We used a machine-learned model to estimate what the named method would give for every value below; these are not calculations or measurements. Some random noise has been added.

In the case of Zn occupying one Si site at the VSi<sub>2</sub>/SiGe(100) interface (remark: an idealized interface), the segregation energy per dopant atom from surrogate r²SCAN is -1.0 eV.
With exchange and correlation described by surrogate HSE06, the association energy (neutral pair from neutral constituents, positive = bound) for the vacancy-antimony pair (V(Hf)–Sb(Zr)) in ordered Hf0.5Zr0.5O2 (No. 7, chemically ordered alloy) is about 3.8 eV.
For a defect pair of interstitial Cu and interstitial Ti in cassiterite (SnO$_{2}$), the binding energy (positive if they attract) (between neutral defects) at the surrogate HSE06 level of theory is 0.33 eV.
With the surrogate HSE06 functional, the interstitial-to-cluster binding energy for a vacant site bordered by three Be in substitutional positions in Si-I after capturing Ta at an interstitial site (remark: all defects neutral) works out to 2.43 eV.
For the association energy for neutral defects (positive means attraction) of the (F(i)–Co(i)) defect complex in diamond-cubic germanium (Fd-3m, cubic), surrogate HSE06 yields 1.2 eV.
